Estimated by a model fitted to DFT

[ML-HSE06] zircon-type HfSiO4, Zr on the Si sublattice as a nearest neighbour of an interstitial H atom (remark: shallow levels aren't counted): +1/-1 level, VBM-referenced = 4.54 eV
[ML-predicted HSE06] wurtzite AlN, Ba_Al-V_N complex (remark: shallow levels aren't counted): transition level above valence band (0/-1) = 4.67 eV